# Output of a DFT surrogate for real and hypothetical materials (not first-principles results)

Ag2Hg2LiMg2S10Tl3 (C222), point defect V_Ag^{0}, Ag-rich by ML-r2SCAN => ΔE_f 1.48 eV
Co5La2Si4 (C2/m), point defect V_Co^{0}, Co-rich by ML-r2SCAN => ΔE_f 0.88 eV
Mn2O15P5 (P2/c), point defect V_O^{0}, O-rich by ML-r²SCAN+U => ΔE_f 2.44 eV
DyLiS2 (P-42_1m), point defect V_S^{0}, S-rich by ML-r²SCAN+rVV10 => ΔE_f 5.00 eV